Output of a DFT surrogate for real and hypothetical materials (not simulated directly)

Crystal; Functional; Remark; Schottky barrier Φ_n [eV]
CaCO3 (10−14)/Tl (0001) interface; ML-r2SCAN+rVV10 with HSE06 band edges; -; 3.14
hexagonal C (0001)/HfGeO4 (001) stack; ML-r2SCAN+rVV10 with HSE06 band edges; this method failed a lab check; 1.67